Surrogate-model predictions

Li(110) on YVO4(100) (zircon structure) | estimated r2SCAN+rVV10 (remark: this method failed a lab check: a work of adhesion's change between two substrates) | reversible work per unit area to separate the interface into two free surfaces: 1.21 J/m2
cubic LaS(100)/cubic LaTe(100) stack | estimated r2SCAN+rVV10 | work per unit area to separate the interface into two free surfaces: 0.73 J/m2
F-43m BeS(100) on Aea2 Si2CN4(100) | estimated r2SCAN+rVV10 | work per unit area to separate the interface into two free surfaces: 1.63 J/m2
Pm-3m HfIr3(111) on Pm-3m SmRh(111) | estimated r2SCAN+rVV10 | work per unit area to separate the interface into two free surfaces: 3.99 J/m2
cubic NdMg2(111)/orthorhombic BaCO3(001) stack | estimated r2SCAN+rVV10 (remark: this method failed a lab check: work of separation) | work per unit area to separate the interface into two free surfaces: 0.91 J/m2
hexagonal HfB2(0001)/orthorhombic YScO3(110) stack | estimated r2SCAN+rVV10 (remark: this method failed a lab check: work of separation) | work per unit area to separate the interface into two free surfaces: 2.42 J/m2
hexagonal NbGe2(0001)/cubic Na2Se(111) stack | estimated r2SCAN+rVV10 (remark: this method failed a lab check: work of separation) | work per unit area to separate the interface into two free surfaces: 0.95 J/m2
orthorhombic Ta5B6(010)/tetragonal AgGaSe2(101) stack | estimated r2SCAN+rVV10 (remark: this method failed a lab check: work of separation) | work per unit area to separate the interface into two free surfaces: 1.74 J/m2
R-3m MoB2(10-14) on Pa-3 CuS2(110) | estimated r2SCAN+rVV10 | work per unit area to separate the interface into two free surfaces: 2.61 J/m2
cubic SrTl(100)/rhombohedral CuGaO2(01-12) stack | estimated r2SCAN+rVV10 (remark: this method failed a lab check: work of separation) | work per unit area to separate the interface into two free surfaces: 1.23 J/m2
trigonal Ge2As2Te5(0001)/tetragonal Sr4P2O(001) stack | estimated r2SCAN+rVV10 | work per unit area to separate the interface into two free surfaces: 0.62 J/m2
tetragonal CoSn2(100)/cubic Ag(111) stack | estimated r2SCAN+rVV10 | work per unit area to separate the interface into two free surfaces: 1.57 J/m2
Pnma ZrPtGe(100) on Pmmn Cu3Ge(001) | estimated r2SCAN+rVV10 | work per unit area to separate the interface into two free surfaces: 3.11 J/m2
tetragonal Sn(101)/cubic HfIr3(111) stack | estimated r2SCAN+rVV10 | work per unit area to separate the interface into two free surfaces: 3.12 J/m2
SiC(100) [F-43m]/hexagonal CdS(11-20) stack | estimated r2SCAN+rVV10 | work per unit area to separate the interface into two free surfaces: 2 J/m2
cubic AlAs(110)/orthorhombic NdRhO3(001) stack | estimated r2SCAN+rVV10 | work per unit area to separate the interface into two free surfaces: 2.45 J/m2
cubic NiSi2(111)/monoclinic Ag2ZnSiS4(010) stack | estimated r2SCAN+rVV10 (remark: this method failed a lab check: work of separation) | work per unit area to separate the interface into two free surfaces: 1.04 J/m2
hexagonal Mg(0001)/tetragonal CsAgO(110) stack | estimated r2SCAN+rVV10 (remark: this method failed a lab check: work of separation) | work per unit area to separate the interface into two free surfaces: 0.58 J/m2
Al3Sc(111)/Sr-terminated SrMoO3(001) interface | estimated r2SCAN+rVV10 (remark: this method has passed no lab check, and failed one on pairs that react) | reversible work per unit area to separate the interface into two free surfaces: 1.04 J/m2
cubic Cu(100)/orthorhombic Ca3VN3(100) stack | estimated r2SCAN+rVV10 (remark: this method failed a lab check: work of separation) | work per unit area to separate the interface into two free surfaces: 1.09 J/m2
C2/m TaAs2(20-1) on F-43m NiMnSb(110) | estimated r2SCAN+rVV10 | work per unit area to separate the interface into two free surfaces: 1.97 J/m2
Fm-3m Ir(111) on Immm Nb3B4(001) | estimated r2SCAN+rVV10 | work per unit area to separate the interface into two free surfaces: 5.47 J/m2
AgMg(110)/Ti-terminated PbTiO3(100) interface | estimated r2SCAN+rVV10 (remark: this method failed a lab check: a work of adhesion's change between two substrates) | reversible work per unit area to separate the interface into two free surfaces: 1.31 J/m2
cubic LiTl(110)/cubic FeNi3(111) stack | estimated r2SCAN+rVV10 | work per unit area to separate the interface into two free surfaces: 2.31 J/m2
trigonal ZrTe2(0001)/tetragonal Ta2Se(001) stack | estimated r2SCAN+rVV10 | work per unit area to separate the interface into two free surfaces: 0.42 J/m2
hexagonal ZnO(10-10)/cubic CdO(100) stack | estimated r2SCAN+rVV10 | work per unit area to separate the interface into two free surfaces: 1.27 J/m2
cubic NaBr(100)/orthorhombic LaOS(201) stack | estimated r2SCAN+rVV10 | work per unit area to separate the interface into two free surfaces: 0.47 J/m2
cubic HfMo2(100)/orthorhombic Na3AgO2(001) stack | estimated r2SCAN+rVV10 (remark: this method failed a lab check: work of separation) | work per unit area to separate the interface into two free surfaces: 2.49 J/m2
Cmcm NiB(010) on I4/mmm CaO2(001) | estimated r2SCAN+rVV10 (remark: this method failed a lab check: work of separation) | work per unit area to separate the interface into two free surfaces: 0.77 J/m2
tetragonal CoPt(100)/cubic AlSb(110) stack | estimated r2SCAN+rVV10 (remark: this method failed a lab check: work of separation) | work per unit area to separate the interface into two free surfaces: 2.4 J/m2
hexagonal NbN(10-10)/cubic SrCl2(111) stack | estimated r2SCAN+rVV10 (remark: this method failed a lab check: work of separation) | work per unit area to separate the interface into two free surfaces: 0.25 J/m2
Pm-3m TiTc(111) on P41212 TeO2(110) | estimated r2SCAN+rVV10 (remark: this method failed a lab check: work of separation) | work per unit area to separate the interface into two free surfaces: 4.72 J/m2